Estimates for ideal, clean interfaces

P4/mmm TiAlN2(110) [rock salt (100)] on Pm-3m Ti3InN(100) / ML-estimated r2SCAN+rVV10 / work of separation: 4.54 J/m²
cubic TiRu(100) covered by cubic YMg(100) / ML-estimated r2SCAN+rVV10 / work of separation: 3.68 J/m²
P6322 Ni3N(0001) on Pm-3m TiIr3(111) / ML-estimated r2SCAN+rVV10 / work of separation: 5.32 J/m²
rhombohedral MgTiO3(01-12) covered by tetragonal Pd4S(100) / ML-estimated r2SCAN+rVV10 (remark: this method failed a lab check: work of separation) / work of separation: 1.49 J/m²
Fm-3m ScB12(111) on P6/mmm YCu5(0001) / ML-estimated r2SCAN+rVV10 / work of separation: 5.3 J/m²
InSe(0001) [P6_3/mmc] covered by hexagonal AlB2(0001) / ML-estimated r2SCAN+rVV10 (remark: this method failed a lab check: work of separation) / work of separation: 0.35 J/m²
trigonal AgScSe2(10-10) covered by monoclinic ZnV2O6(201) / ML-estimated r2SCAN+rVV10 / work of separation: 0.82 J/m²
orthorhombic AlInN2(100) [wurtzite (11-20)] covered by GdFeO3-type SrRuO3(010) / ML-estimated r2SCAN+rVV10 (remark: this method failed a lab check: work of separation) / work of separation: 3.43 J/m²
hexagonal FeSn(20-21) covered by cubic Ni3Ge(110) / ML-estimated r2SCAN+rVV10 / work of separation: 3.25 J/m²
Pm-3m ScRh3(100) on P63/mmc Ti(0001) / ML-estimated r2SCAN+rVV10 / work of separation: 6.26 J/m²
cubic SrTiO3(100) covered by cubic Yb(100) / ML-estimated r2SCAN+rVV10 (remark: this method failed a lab check: work of separation) / work of separation: 2.69 J/m²
body-centered cubic Ta(110) covered by monoclinic ZrTe3(001) / ML-estimated r2SCAN+rVV10 / work of separation: 1.94 J/m²
orthorhombic RbO(011) covered by hexagonal Pr(0001) / ML-estimated r2SCAN+rVV10 (remark: this method failed a lab check: work of separation) / work of separation: 0.39 J/m²
cubic Ni3Ge(111) covered by face-centered cubic Pd(111) / ML-estimated r2SCAN+rVV10 / work of separation: 3.87 J/m²
rutile-structured MgF2(100)–Os(0001) interface / ML-estimated r2SCAN+rVV10 (remark: this method failed a lab check: a work of adhesion's change between two substrates) / work of separation: 0.51 J/m²
trirutile MgSb2O6(100) covered by tetragonal MoB(001) / ML-estimated r2SCAN+rVV10 (remark: this method failed a lab check: work of separation) / work of separation: 2.14 J/m²
berlinite-structured AlPO4(10−12)–La(001) interface / ML-estimated r2SCAN+rVV10 (remark: this method failed a lab check: a work of adhesion's change between two substrates) / work of separation: 1.27 J/m²
cubic antiperovskite Na3OCl(100) covered by cubic ScSb(100) / ML-estimated r2SCAN+rVV10 (remark: this method failed a lab check: work of separation) / work of separation: 0.95 J/m²
tetragonal CuAl2(101) covered by orthorhombic ZrPtGe(100) / ML-estimated r2SCAN+rVV10 / work of separation: 3.36 J/m²
rhombohedral Sb2Te3(0001) covered by cubic ErSb(100) / ML-estimated r2SCAN+rVV10 (remark: this method failed a lab check: work of separation) / work of separation: 0.45 J/m²
tetragonal TiAl3(001) covered by tetragonal TiGa3(101) / ML-estimated r2SCAN+rVV10 / work of separation: 3.05 J/m²
Cmcm YGe(010) on Fm-3m ZrN(100) / ML-estimated r2SCAN+rVV10 / work of separation: 1.66 J/m²
zinc-blende BN(100) covered by B1 NdTe(100) / ML-estimated r2SCAN+rVV10 (remark: this method failed a lab check: work of separation) / work of separation: 1.98 J/m²
P-421c Pd4S(100) on P63/mmc MgMoN2(0001) / ML-estimated r2SCAN+rVV10 (remark: this method failed a lab check: work of separation) / work of separation: 2.99 J/m²